Surrogate-model predictions

Compound	Space group	System	Theory	Migration barrier [eV]
3C-carborundum	F-43m	lithium–vacancy pair moving on the silicon sublattice, q = +1	estimated r2SCAN	4.71
ZrO2	P21/c	Pd migration by the interstitial mechanism, monoclinic, charge +3	ML-predicted r2SCAN	3.3
zinc telluride	-	lanthanum diffusing interstitially, q = +3	surrogate r2SCAN	1.25
cadmium(II) telluride	-	hafnium diffusing interstitially, q = +2	surrogate r2SCAN	1.3